Surrogate-model predictions

quartz (silica) (space group P3_221), complex of nitrogen at an interstitial site and vanadium at an interstitial site by ML-estimated HSE06 -> pair binding energy for neutral pair from neutral constituents (isolated defects minus complex) 4.2 eV